At the ML-DFT (r2SCAN) level, Ti4CrFeC4H2 in P4mm shows a shear modulus μ of 142 GPa.
At the ML-r2SCAN+rVV10 level, the Ga1 Na1 Se2(10-11) surface in R-3m shows a γ_surf of 0.4 J m⁻².
At the ML-r2SCAN+rVV10 with HSE06 band edges level, cubic FeCo(110) on top of monoclinic Al2Ge2O7(11-1), lattice match 2 (remark: this method failed a lab check) shows an n-type Schottky barrier of 1.4 eV.
At the ML-r2SCAN+rVV10 level, C8H12Br4 in P21/c shows a m_h* of 4 mₑ.
At the ML-r2SCAN+rVV10 level, 1L-GaS/Rh(110) shows an ideal work of separation (unrelaxed) of 1.4 J m⁻².
According to ML-HSE06+SOC, AlxGa1−xN (x = 0.875)/MgxZn1−xO (x = 0.1875), coherently strained to (0001)-oriented GaN (remark: this method failed a lab check) has a valence band offset of Al0.875Ga0.125N with respect to Mg0.1875Zn0.8125O of -0.4 eV.
According to ML-DFT (r2SCAN), Hf1 In1 N3 Zn1 in Cc has a mean linear CTE at room temperature of 4 ×10⁻⁶ K⁻¹.
At the ML-DFT (r2SCAN) level, SrNi4As2 in R-3m shows a B_0 of 109 GPa.